Rough figures, taken from calculations and perturbed at random

- monoclinic HfO₂, Sr_Hf-Ta_Hf pair: approximate HSE06 hybrid DFT transition level above valence band (-2/-3) 5.74 eV